Estimated by a model fitted to DFT

When the nearest-neighbour configuration of a single Sc atom replacing Hf and Be substituting for Hf in monoclinic HfO2 (space group P21/c) is calculated with ML-predicted HSE06 (remark: shallow levels aren't counted), the transition level above valence band (-1/-3) is 1.81 eV.